A fitted model's guesses for materials that may not exist:

We ran ML-r²SCAN+rVV10 on LaCaTe2 (P-3m1) and found that its C44 is 39.1 GPa.
We ran ML-r2SCAN meta-GGA on Hf2TeCu6 (P-3m1) and found that its C44 is 22.2 GPa.
We ran ML-r2SCAN meta-GGA on Li6B7C5 (P-62m) and found that its C44 is 46.4 GPa.
We ran ML-r2SCAN meta-GGA on Al4Be4ZrGeO14 (P-1) and found that its C44 is 126.9 GPa.